formula  space group  system  theory  result
Ag2HgSiSe3S  Cm  interstitial Ni  ML-r²SCAN+rVV10, against HSE06's band edges  defect's deepest level, from the nearer band edge 0.334 eV
RbTbSiS4  P21, monoclinic  -  ML-HSE06  refractive index 2.04
CsPbHoF6  P3, trigonal  -  ML-PBE0, of the electrons alone, at long wavelengths  refractive index 1.584
Sc2InCoAs2N5  C2/m, monoclinic  -  ML-r²SCAN  largest atomic moment 1.89 μB
K3LaAc2Te6  C2/m  -  ML-r²SCAN  r2SCAN gap without the coupling 2.13 eV
Cu2Sn6Se9S3  P63/mmc, hexagonal  -  ML-r²SCAN+rVV10  cohesive energy 3.52 eV/atom
Ti9SiIrW4N  P4  -  ML-r²SCAN  net moment 0.001 μB per atom
Sr2ZnHfTe5  Cmc21, orthorhombic  -  ML-r²SCAN+rVV10  estimated least direct gap 0.45 eV
KIn2PuI6  R3  -  ML-r²SCAN+U+rVV10  density 4.64 g/cm³
ZnAu2Sn6  C2/m, monoclinic  -  ML-r²SCAN  unscreened plasma energy of free electrons 4.54 eV
Ti11Ga4  P2/m, monoclinic  -  ML-r²SCAN  cohesive energy 4.54 eV/atom
Ta6Al5Ga5Ag2  R-3m  -  ML-r²SCAN  density 10.3 g/cm³